A fitted model's guesses for real and hypothetical materials (not calculations)

## RbTmS2(0001)/RuS2(100)
ML-r2SCAN+rVV10 with HSE06 band edges results
remark: 4f levels left out
valence offset (film less substrate): 1.41 eV

## P-4m2 InGaSb2(112) [zincblende (110)] on P4/ncc Sr3SiO5(101)
ML-r2SCAN+rVV10 with HSE06 band edges results
valence offset (film less substrate): 2.93 eV

## RbI(100)/Ca2SnO4(101)
ML-r2SCAN+rVV10 with HSE06 band edges results
valence offset (film less substrate): 0.21 eV

## cubic CdSe(110)/trigonal Si3N4(10-10)
ML-r2SCAN+rVV10 with HSE06 band edges results
valence offset (film less substrate): 0.80 eV